At the ML-r²SCAN level, Rh₅Sc₂Zn (Amm2) shows an elastic stiffness C12 of 136 GPa. At the ML-r²SCAN+rVV10 level, Bi₅SnSr₂ (I4/mmm) shows an elastic stiffness C12 of 39 GPa. At the ML-r²SCAN level, CuPdYb (P6̄2m) shows an elastic stiffness C12 of 75 GPa. At the ML-r²SCAN level, Ag₂CaCl₆Sr (P2₁/c) shows an elastic stiffness C12 of 30 GPa. According to ML-r²SCAN, LaSn₅Sr₄ (P4/mmm) has an elastic stiffness C12 of 29 GPa. At the ML-r²SCAN level, Ag₄Ga₂Pd₃Zn₉ (P6̄m2) shows an elastic stiffness C12 of 100 GPa. According to ML-r²SCAN, CaRhSi₂Y (I4̄m2) has an elastic stiffness C12 of 66 GPa. At the ML-r²SCAN level, Sc5TiAl3 (P63/mcm) shows an elastic stiffness C12 of 49 GPa. According to ML-r²SCAN+U, Mg3Ir5O4(BO3)4 (P1) has an elastic stiffness C12 of 115 GPa. At the ML-r²SCAN+rVV10 level, C₆H₇Sr₂NO₉Se (P1̄) shows an elastic stiffness C12 of 25 GPa. At the ML-r²SCAN level, Au₈Ga₂Tb₃U₃Zn₂ (P1) shows an elastic stiffness C12 of 77 GPa. According to ML-r²SCAN, MgAg2Ge2 (P-6) has an elastic stiffness C12 of 58 GPa. At the ML-r²SCAN level, CuF₆HgK (P312) shows an elastic stiffness C12 of 44 GPa. According to ML-r²SCAN, Hf₂NTa (R3̄m) has an elastic stiffness C12 of 120 GPa. According to ML-r²SCAN, AlBaIn₂V (I4mm) has an elastic stiffness C12 of 25 GPa. According to ML-r²SCAN, Ca₂Na₇Pd (P4/nmm) has an elastic stiffness C12 of 8 GPa.